compound  symmetry  method  result
TiAl3Bi3CaO12  R3  ML-HSE06 hybrid DFT  electronic dielectric constant 4.90
SrIr2Si2  R3m  ML-r2SCAN meta-GGA  bare plasma frequency ωpl 4.29 eV